# Surrogate-model predictions for known or invented materials (not simulated directly)

ML-r2SCAN+D3 run on a-As₁₁Si₃Se₈₆ (remark: a learned potential made the glass) finished: formation energy = 0.0 eV per atom
ML-HSE run on LiPb₃Ti₅Ta₃O₂₁ in #36 finished: predicted band-gap energy = 3.7 eV
ML-r²SCAN run on amorphous Fe₆₅B₁₁Ga₂₄ alloy (remark: a learned potential made the glass; the modulus is about 15% above a fully relaxed glass's) finished: modulus of elasticity = 129 GPa
ML-r²SCAN run on IrGe/β-Ga₂O₃ (001) contact finished: interfacial energy γ = 1.5 J/m^2
an ML model of a dielectric-dependent hybrid+SOC run on β-Al₀.₇₅In₀.₂₅GaO₃/β-Al₀.₇₅In₀.₅Ga₀.₇₅O₃ interface on a (001) β-Al₀.₇₅Ga₁.₂₅O₃ substrate (remark: this method failed a lab check) finished: valence-band offset (β-Al₀.₇₅In₀.₂₅GaO₃ minus β-Al₀.₇₅In₀.₅Ga₀.₇₅O₃) = -0.2 eV
ML-r2SCAN+rVV10 with HSE06 band edges run on PbS (111) [Fm3̄m]/InGaN₂ (100) [Pmc2₁] [wurtzite (11-20)] interface finished: valence-band offset (PbS minus InGaN₂) = 1.0 eV
ML-r2SCANh run on Cs₃YBiSb in #57 (remark: without LO-TO splitting) finished: maximum zone-center phonon frequency (no LO-TO splitting) = 186 cm-1
ML-DD-RSH-CAM run on Cs₂Li₂TiTe₄ in #21, Pt replacing Te (remark: further charges may be stable) finished: ε(+/0) − Ev = 1.1 eV
ML-r²SCAN run on magnetoplumbite-type strontium hexaaluminate finished: average electron effective mass = 0.5 m0
ML-r²SCAN run on CaHgZn2O4 in I-42m, (110) surface finished: ionisation energy = 5.4 eV
ML-r2SCAN+D3 run on a-Ge₁₇Se₅₃S₃₀ (remark: a learned potential made the glass) finished: formation energy = -0.1 eV per atom
ML-r2SCAN+rVV10 run on Sn (100) on a MgWO₄ (010) (wolframite type) substrate (remark: this method failed a lab check) finished: work of separation W_sep = 0.4 J/m^2
ML-r²SCAN run on Zr₆MnGa₂(202̄1) slab in #189 finished: work function = 3.7 eV
ML-r²SCAN run on Pb₂C(SO₃)₄ in #11 finished: hole effective mass = 4 m0
ML-r2SCAN+rVV10 run on CaScAuTe3 in I-4 (remark: without LO-TO splitting) finished: maximum zone-center phonon frequency (no LO-TO splitting) = 222 cm-1
ML-r²SCAN run on RbNaPtP₂(101̄0) slab in #143 finished: specific surface energy = 0.4 J/m^2
an ML model of the study of a defect (r2SCAN, against HSE06's band edges) run on Ga₂O₃ (gallium(III) oxide) in #12, H interstitial defect (remark: further charges may be stable) finished: defect formation energy at mid-gap under the most favorable growth conditions = 0.0 eV
ML-HSE06, on the structure from r2SCAN+U run on HgCr(TeO₃)₂ in #143 finished: ε∞ = 4.4
ML-HSE run on Na2Al2Ge3O10 in C2 finished: predicted band-gap energy = 5.4 eV
ML-r2SCAN+rVV10 run on Fd-3m MgSc2S4(100) on Pnma LaScO3(100) (remark: this method failed a lab check) finished: work of separation W_sep = 1.6 J/m^2
ML-r2SCAN+U run on TiO₂(N₂O₄) in #2 finished: hole effective mass = 4 m0
ML-HSE run on ZnBi2Te3S in P1 finished: ε∞ = 15
ML-r²SCAN run on ZnBe₄O₅ in #4, T = 300 K finished: isotopically pure lattice thermal conductivity = 37 W m⁻¹ K⁻¹
ML-r²SCAN run on solid solution of tantalum in aluminum at a temperature of 750 K finished: Gibbs energy of GB segregation = -0.3 eV
ML-r²SCAN run on solid solution of yttrium in iridium at a temperature of 600 K finished: Gibbs energy of GB segregation = -1.5 eV
ML-HSE06+SOC run on AlAsP (P content 25%)/Al₀.₄₃₇₅Ga₀.₅₆₂₅As₀.₂₅Sb₀.₇₅ interface on a (001) In₀.₉₆Ga₀.₀₄P substrate (remark: this method failed a lab check) finished: valence-band offset (AlAs₀.₇₅P₀.₂₅ minus Al₀.₄₃₇₅Ga₀.₅₆₂₅As₀.₂₅Sb₀.₇₅) = -1.0 eV
ML-r²SCAN run on RbNaZnBiF₇ in #107 finished: average electron effective mass = 1.1 m0
ML-r²SCAN run on Zr2TiCo in P63/mmc, (10-16) surface finished: work function = 3.6 eV
ML-r2SCAN+rVV10 run on AgP₁₅ in #2, T = 300 K finished: isotopically pure lattice thermal conductivity = 3.0 W m⁻¹ K⁻¹
ML-r²SCAN run on Hf₃O(0001) slab in #193 finished: specific surface energy = 1.9 J/m^2
ML-HSE run on Ru₂Au₄Zn in #65 finished: predicted band-gap energy = 0.0 eV
ML-r2SCAN+rVV10 run on amorphous 55ZnO–30TiO₂–15GeO₂ (mol%) (remark: a learned potential made the glass) finished: modulus of elasticity = 95 GPa